Estimates, from a fitted model

ML-estimated lattice constant c [nm]:
tetragonal CoAgS2 (I-42d, #122): 1.31
hexagonal Ta2CSe (P63/mmc, #194): 1.37
Sr2RuIn4 (P4/nmm): 1.03
rhombohedral Sr3FeRhO6 (R-3c, #167): 1.08
TbZn2Pt5 (I4/mmm): 1.02
tetragonal Ni2MnIn0.81Fe0.19 (I4/mmm, #139): 0.64
tetragonal ScZnPO (P4/nmm, #129): 2.01
NaNd3GeS7 (P63): 0.61
tetragonal MgSmGaSe4 (I4/mmm, #139): 1.02
hexagonal Rb6BeTe4 (P63mc, #186): 0.95
tetragonal EuZn2Se2 (P4/nmm, #129): 0.98
trigonal B2O2.7S0.3 (P3121, #152): 0.82
rhombohedral Li0.98Na0.02NiO2 (R-3m, #166): 1.68
hexagonal DyVAlC (P63/mmc, #194): 1.26
Nd0.04Zr1.96Sb (I4/mmm): 1.02
hexagonal Cd0.9Au0.1 (P63/mmc, #194): 0.434
CoPrIn5 (P4/mmm): 0.72
hexagonal Ba5Er2ZrGa2O13 (P63/mmc, #194): 1.31
hexagonal Ho6NiGe2 (P-62m, #189): 0.488
tetragonal ZnLiAsSe4 (I-4, #82): 1.03
rhombohedral strontium hexafluorosilicate (R-3, #148): 1.20
P2CO6 (P-31m): 0.74
Y1.96La0.04Be2GeO7 (P-421m): 0.496
Sc3Sn3Au7 (P63/m): 0.55
tetragonal CeV2Fe10 (I4/mmm, #139): 0.51
tetragonal Hf3Mn5B2 (P4/mbm, #127): 0.376
rhombohedral RbMnF6 (R-3, #148): 0.98
RbZnCO3F (P-6c2): 0.96
tetragonal Gd0.79Dy0.21Mn2Ge2 (I4/mmm, #139): 1.09
YbCu0.95Ge0.05Si (P63/mmc): 0.78
hexagonal GaGe5Mn6Tb (P6/mmm, #191): 0.85
tetragonal TiSb3 (I4/mmm, #139): 0.79